Approximate values from a learned model for possibly hypothetical materials:

ML-r2SCAN predicts that a NbPd₃ contact on CdZnTe₂(001) has an interface energy of 0.7 J m⁻².

ML-r2SCAN gives Nb3Ir on SiGe(110) an interface energy of 0.6 J m⁻².